PbTiO3–SrHfxTi1−xO3 (x = 0.75) heterointerface, strained to SrTiO3 (001) | an ML model of a dielectric-dependent hybrid + SOC (remark: this method failed a lab check) | hole barrier from the first layer into the second 1.47 eV
CdMnS2 (space group I-42d), neutral S vacancy, S-rich growth conditions | ML-r2SCAN+rVV10 | formation energy 3.50 eV
K3DyMgTiO6 (space group P6_322) | ML-HSE06 (remark: 4f levels left out) | estimated band gap 4.86 eV
cubic SnF3(100) contacted by fcc Cu(100) | ML-r2SCAN+rVV10 with HSE06 band edges (remark: this method failed a lab check) | electron barrier 0.99 eV
NpON (space group R-3m) | ML-r2SCAN+rVV10 | electron effective mass 4.3 m_e
In0.6875Al0.3125As0.9375P0.0625/In0.1875Ga0.8125As on InP(001) | ML-HSE06 + SOC (remark: this method failed a lab check) | hole barrier from the first layer into the second -0.26 eV
PbGeSe2 (space group R-3m) | ML-r2SCAN+rVV10 | formation energy -0.38 eV/atom
V(110) coating on HfSiO4(100) | ML-r2SCAN+rVV10 with HSE06 band edges | electron barrier 2.39 eV
La3Si4 (space group Cmcm) | ML-r2SCAN | formation energy -0.74 eV/atom
FePdSe3F3 (space group R3) | ML-r2SCAN | hole mass 2.70 m_e
body-centered cubic columbium, La at infinite dilution | ML-r2SCAN | heat of solution from its element 2.02 eV
Ba3PtP (space group P21/c), neutral Pt vacancy, Pt-rich | ML-r2SCAN | formation energy 1.84 eV
La3Ca on amorphous HfSiO4 | ML-r2SCAN (remark: a learned potential made the glass; this method failed a lab check) | effective work function 3.64 eV
La4AuAg12 (space group Im-3m), (111) surface | ML-r2SCAN | surface energy 0.92 J/m2
PbZrxSn1−xO3 (x = 0.25)–BaSnO3 heterointerface, strained to La0.5Bi0.5Ga0.25Sc0.75O3 (001) | an ML model of a dielectric-dependent hybrid + SOC (remark: this method failed a lab check) | electron barrier from the first layer into the second -1.07 eV
YV3Cu8Ni9O3 (space group I4/mcm) | ML-r2SCAN (remark: without LO-TO splitting) | highest zone-center phonon 532 cm-1